Formula; Space group; Functional; Remark; Result
C2O6Sb2; C2/m, #12; ML-r2SCAN+U; without LO-TO splitting; highest phonon wavenumber at q = 0 (without LO–TO splitting) 1684 cm⁻¹
CaCO3(0001) [R-3c] covered by Ni3P(110) [I-4]; -; ML-r2SCAN+rVV10 with HSE06 band edges; this method failed a lab check; Schottky barrier to the conduction band 3.90 eV